Machine-learning estimates, not calculations

We ran ML-r²SCAN on V_Si-mediated Au_Si diffusion in C54 titanium disilicide (space group Fddd) and found that its migration barrier is 1.35 eV.